Estimated by a model fitted to DFT

- YB₁₂ (100)/body-centered cubic W (111) interface: ML-predicted r2SCAN+rVV10 separation work 5.1 J m⁻²
- YB₂ (101̄1)/OsAl₂ (001) interface: ML-predicted r2SCAN+rVV10 (remark: this method failed a lab check: work of separation) separation work 2.5 J m⁻²
- LaPd₃ (100)/TiAl (110) interface: ML-predicted r2SCAN+rVV10 separation work 3.8 J m⁻²
- P63/mmc Be(0001) on Pm-3m ScRh3(100): ML-predicted r2SCAN+rVV10 separation work 4.9 J m⁻²
- Mo₅Ge₃ (110)/Ru (0001) interface: ML-predicted r2SCAN+rVV10 separation work 4.5 J m⁻²
- WSi₂ (110)/CoB (001) interface: ML-predicted r2SCAN+rVV10 separation work 4.1 J m⁻²
- Au (111)/Cu₂SnTe₃ (121) interface: ML-predicted r2SCAN+rVV10 separation work 1 J m⁻²
- PbTe (100)/CdF₂ (111) interface: ML-predicted r2SCAN+rVV10 separation work 0.4 J m⁻²